Estimated by a model fitted to DFT

compound  functional  remark  work of separation [J/m²]
film of Al(111) on HfGe<sub>2</sub>(001)  ML-predicted r²SCAN+rVV10  -  1.91
film of NiSi(001) on Hf<sub>3</sub>AlN(021)  ML-predicted r²SCAN+rVV10  -  4.26
film of Tc(10-10) on B<sub>6</sub>O(10-11)  ML-predicted r²SCAN+rVV10  this method failed a lab check: work of separation  3.88
hexagonal NiAs(10-10)/cubic Rb2PtCl6(110) junction  ML-predicted r²SCAN+rVV10  this method failed a lab check: work of separation  0.3